Values estimated by a neural network for possibly hypothetical materials (not calculations).

GaSn4 (P4/nbm)
functional: ML-r2SCAN meta-GGA
plasma frequency: 7.26 eV

BiV3Te3 (P6_3/m)
functional: ML-r2SCAN meta-GGA
plasma frequency: 0.98 eV

Ir2Nd6O (P2_1/c)
functional: ML-r2SCAN meta-GGA
plasma frequency: 1.70 eV

AuPtLu (P-62m)
functional: ML-r2SCAN meta-GGA
plasma frequency: 3.93 eV